Within ML-r2SCAN, CoNiPdTi [F4̄3m] is found to have a reflectance at the dip minimum of 56.8 %.

Within ML-r2SCAN, Sc3Al4C2O2F9 [Pna21] (at 300 K) is found to have a constant-volume heat capacity of 2.61 MJ/(m³ K).